## LiInP2O7 (P21)
ML-r²SCAN results
maximum energy harvesting figure of merit: 0.68 GPa

## tugarinovite-structured MoO2(100)/Ni(001) interface
ML-r²SCAN+rVV10 results
equilibrium interfacial distance d0: 1.58 Å

## Sc5Zn4Al (P4/mmm)
ML-r²SCAN results
solar absorptance of an opaque sample: 46.8 %

## SnCu2(P2O7)2 (P-1)
ML-r²SCAN+U results
θCW: -19 K